ML-r²SCAN+rVV10 predicts that glassy (Al2O3)0.36(La2O3)0.24(HfO2)0.4 (remark: a learned potential made the glass) has an elastic modulus of 113 GPa.

ML-HSE06 predicts that Ge1 O1 Si1 Te3 (space group Cmmm, orthorhombic) has an estimated band gap of 0.24 eV.

ML-r²SCAN gives amorphous Si71La21Ta8 oxide (remark: a learned potential made the glass) an estimated electronic gap counting tail states of 4.33 eV.

ML-r²SCAN gives Cu4 Pt1 Sc5 (space group P4/mmm, tetragonal) a B0 of 106 GPa.

ML-r²SCAN+rVV10 gives glassy Y0.49Zr0.37Hf0.14O1.048N0.471 (remark: a learned potential made the glass) a formation energy per atom of -3.09 eV per atom.

ML-HSE06 gives As on Se's site in HfSe3 (space group P21/m) (remark: further charges may be stable) an ε(0/-) − Ev of 0.52 eV.

an ML model of a dielectric-dependent hybrid+SOC gives the interface of BiScO3 with Ca0.5Ba0.5TiO3 on SrTiO3(001) (remark: this method failed a lab check) a conduction band offset of Ba0.5Ca0.5TiO3 with respect to BiScO3 of -0.97 eV.

ML-r²SCAN+rVV10 with HSE06 band edges gives the Sc2O3(100)/SnSe(100) [Pnma] heterointerface a valence band offset of Sc2O3 with respect to SnSe of -3.07 eV.

ML-r²SCAN predicts that Cr5 Fe5 In4 Rh6 Ti6 (space group Cm, monoclinic) has an unscreened plasma frequency of 1.78 eV.

ML-HSE06 predicts that antisite selenium on the zinc sublattice (SeZn) in Ge3 Se10 Zn4 (space group I-42d, tetragonal) (remark: further charges may be stable) has an ε(0/-) − Ev of 1.63 eV.

ML-r²SCAN+D3 gives amorphous Si17Ge16Sb10S50Se7 (remark: a learned potential made the glass) an estimated Eg (without band tails) of 2.02 eV.

ML-r²SCAN+rVV10 gives glassy (Lu2O3)0.422(PbO)0.438(Nb2O5)0.07(Ta2O5)0.07 (remark: a learned potential made the glass) a density ρ of 8.53 g/cm³.

ML-r²SCAN gives S6 Sc1 Sr2 Ta1 (space group P21/c, monoclinic) an ε_inf of 8.8.

ML-r²SCAN+U predicts that the (11-20) surface of Fe1 S6 Sc1 Sr3 (space group R-3c, rhombohedral) (from the bulk band edges) has an ionization potential (IP) of 3.96 eV.

ML-r²SCAN+rVV10 predicts that Y3InTe6As2Se2 (space group P-1) (at 300 K) has a κL (isotopically pure) of 0.76 W m-1 K-1.

ML-r²SCAN predicts that LaRh2ZnGe (space group Pmn21) has an unscreened plasma frequency of 3.61 eV.

ML-r²SCAN with HSE06 band edges gives an AuCu3 contact on AlN(0001) (remark: this method failed a lab check) an n-type SBH of 2.45 eV.

an ML model of a dielectric-dependent hybrid+SOC gives the interface of β-Al0.5In0.25Ga1.25O3 with β-Ga1.25Al0.75O3 on β-Al0.25In0.5Ga1.25O3(001) (remark: this method failed a lab check) a valence band offset of β-Al0.5In0.25Ga1.25O3 with respect to β-Al0.75Ga1.25O3 of 0.10 eV.

ML-r²SCAN+rVV10 gives NiSb2(101) deposited on Ti2O(01-11) (remark: this method failed a lab check) an interfacial work of separation of 2.23 J/m2.

ML-r²SCAN gives the (10-12) surface of U2Ti (space group P6/mmm) an E_vac − EF of 3.56 eV.

ML-HSE06 predicts that BaGeS2 (space group C2/c) has an estimated band gap of 2.37 eV.

ML-PBE0 gives Al2 Cu3 O8 Po1 (space group I4/mmm, tetragonal) an ε_inf of 4.66.

ML-r²SCAN predicts that CaSn3S4 (space group Pm) has a clamped-ion permittivity ε∞ computed with the r2SCAN functional of 12.5.

ML-r²SCAN with HSE06 band edges predicts that an YRh2 contact on Ga2AsSb(110) (remark: this method failed a lab check) has an n-type SBH of 0.05 eV.

ML-r²SCAN gives Fe4 In1 Nb1 Ti3 Zr4 (space group P-3m1, trigonal) an unscreened plasma frequency of 2.42 eV.

ML-r²SCAN+rVV10 predicts that Fm-3m KF(100) on P63/mmc CuAlO2(11-20) (remark: this method failed a lab check) has an interfacial work of separation of 0.81 J/m2.

ML-r²SCAN+rVV10 gives the (101) surface of F1 I1 Sn1 (space group Pnma, orthorhombic) (from the bulk band edges) an ionization potential (IP) of 5.96 eV.

ML-HSE06+SOC gives the interface of AlP0.125As0.875 with GaSb0.375As0.625 on InP(001) (remark: this method failed a lab check) a conduction band offset of GaAs0.625Sb0.375 with respect to AlAs0.875P0.125 of -0.14 eV.

ML-r²SCAN gives Sr6Ag2S (space group P21/c) an estimated band gap of 0.00 eV.

ML-r²SCAN gives Al1 Mg3 Rh2 (space group Fd-3m, cubic) a G of 52 GPa.

ML-HSE06+SOC predicts that In0.625Ga0.375As0.875Sb0.125/CdSe0.875Te0.125 on InAs(110) (remark: this method failed a lab check) has a conduction band offset of CdSe0.875Te0.125 with respect to In0.625Ga0.375As0.875Sb0.125 of 0.37 eV.

ML-HSE06 predicts that the (211) surface of Bi1 O4 Ta1 (space group Pbcn, orthorhombic) (from the bulk band edges) has an ionization potential (IP) of 7.64 eV.